Estimates, from a fitted model

Each compound, then its ML-estimated average volume per atom [Å³]
Cs5Mg2I4Br5 is 41.9
AgMgPSe4 is 23.9
LiYCl4 is 23.9
In4SnO7 is 13.56
Pb2CaGa2O6 (I4/mmm) is 15.62
KVCrP2H3O10 (C2/c) is 11.11
Yb2PtP3 is 18.61
SrSb2 is 31.4